Properties predicted by machine learning for materials that may not exist:

Crystal	Symmetry	Theory	Remark	Result
Os3Pd on a ZrO2 substrate	-	ML-DFT-r2SCAN	a learned potential made the glass	unrelaxed Wad 1.71 J/m2
LiTaTeO6	R3	ML-DD-r2SCANH with spin-orbit coupling	-	estimated electronic band gap 5.24 eV